Surrogate-model predictions

We ran estimated HSE on a defect pair of a Li interstitial defect and a substitutional Re impurity at the Hf site in ferroelectric orthorhombic HfO2 (remark: shallow levels aren't counted) and found that its E(2-/3-) - E_VBM is 5.15 eV.
We ran ML-predicted HSE on a defect pair of a N interstitial defect and a substitutional Ga impurity at the Si site in 4H-CSi (remark: shallow levels aren't counted) and found that its E(2+/+) - E_VBM is 0.11 eV.
We ran ML-HSE on Sn on Si's site next to Sn on Si's site in α-quartz SiO2 in P3221 (remark: shallow levels aren't counted) and found that its E(-/2-) - E_VBM is 6.69 eV.
When a defect pair of a substitutional N impurity at the O site and a substitutional Ca impurity at the Al site in theta-Al2O3 is calculated with ML-HSE (remark: shallow levels aren't counted), the E(0/-) - E_VBM is 2.31 eV.